The following values are all machine-learning estimates of the named functional's results, rather than calculations or measurements. Some random noise has been added.

ML-predicted HSE06 E_bind for neutral defects (energy released on pairing) for Ag on Si's site next to Ga on Si's site in zinc-blende SiGe (F-43m, an ordered alloy): about 0.5 eV.
Density functional theory with ML-predicted HSE06 puts the binding energy of the added interstitial for the Mn_i defect added to a cluster of one Be substituted next to a vacancy in germanium (remark: all defects neutral) at 3.4 eV.
Note that the ML-predicted HSE06 cluster binding energy (isolated neutral vacancy and dopants minus the neutral cluster) for a vacant site bordered by two As and one Se in substitutional positions in germanium is 5.2 eV.
Based on ML-predicted HSE06, the binding energy (positive if they attract) (between neutral defects) for the Hf(Ge)-Cl(i) associate in diamond-cubic Ge is estimated at 1.3 eV.
With ML-predicted HSE06, the interstitial-to-cluster binding energy for the defect in germanium made by adding hafnium at an interstitial site to the vacancy-centred Al4V cluster (remark: all defects neutral) is 1.99 eV.
We report the ML-predicted HSE06 binding energy Eb for neutral defects (energy released on pairing) for a pair made of substitutional iron on the silicon site and silver in an interstitial position (Fe_{Si}–Agᵢ) in zinc-blende SiGe (No. 216, ordered alloy phase) as 1.9 eV.
As for Cr on Si's site next to interstitial F in diamond cubic Si (Fd-3m), the complex binding energy (neutral defects, energy released on pairing) with ML-predicted HSE06 comes out at about 1.2 eV.
For the binding energy (positive if they attract) (between neutral defects) for the (F_Ge + Zr_Si) complex in zinc-blende Si₀.₅Ge₀.₅ (chemically ordered alloy), the ML-predicted HSE06 value is 2.84 eV.
The value we adopt for the ML-predicted HSE06 total binding energy (neutral cluster relative to all its separate neutral parts, positive if bound) of a complex of one vacancy and one In and three Se on adjoining lattice sites in diamond-cubic Ge (Fd-3m) is 6.9 eV.
Using ML-predicted HSE06, we find that the binding energy of the complex (neutral defects, > 0 is attractive) for vanadium incorporated on the Ge sublattice paired with Pd in an interstitial position in zinc blende SiGe (an ordered alloy) is 1.1 eV.
For the gold interstitial added to a complex of one vacancy and two Sb on adjoining lattice sites in diamond cubic Si (Fd-3m), the trap binding energy (last interstitial only, all species neutral, positive if trapped) at the ML-predicted HSE06 level of theory is about 4.9 eV.
The short answer is that the ML-predicted HSE06 binding energy E$_{b}$ (neutral pair from neutral constituents, positive = bound) for a complex of a substitutional P impurity and Fe in an interstitial position (P$_{Ge}$–Fe$_{i}$) in diamond-cubic Ge is 0.90 eV.
The short answer is that the ML-predicted HSE06 Eb for neutral pair from neutral constituents (positive if bound) for Mn(Si)–Cu(i) in diamond cubic elemental silicon (No. 227) is 2.14 eV.
